# ML estimates for known or invented materials

We ran ML-r²SCAN on Zr66Nb19Ta15 metallic glass (remark: a learned potential made the glass; the modulus is about 15% above a fully relaxed glass's) and found that its modulus of elasticity is 71 GPa.

When a ScPt2Al4(110) slab in Pnma is calculated with ML-r²SCAN, the energy of adsorption of CO (r²SCAN meta-GGA) is -1.47 eV.

We ran ML-r²SCAN on Ni5Ga3/4H-SiC (0001) and found that its interface energy per unit area is 1.45 J m⁻².

We ran ML-r²SCAN on Pt13Si5 in Pm and found that its rigidity modulus is 48.6 GPa.

We ran ML-r2SCAN+rVV10 on a TiN (001)/Al-terminated Ti3AlC2 (0001) stack (remark: this method failed a lab check) and found that its ideal work of separation (W_sep) is 1.51 J m⁻².

We ran ML-r²SCAN on a Cr2AlN(0001) slab in P63/mmc and found that its r²SCAN adsorption energy of N is -2.02 eV.

When a NaTlTcF6(10-10) slab in P-31c is calculated with ML-r2SCAN+rVV10, the surface energy σ is 0.32 J m⁻².

We ran ML-r2SCANh on Ga4SnSb2Se in I-4 and found that its high-frequency relative permittivity is 14.2.